LaMg2Rh2Zn2 (#166) by ML-DFT-r2SCAN → hyperbolic bandwidth 0.00 eV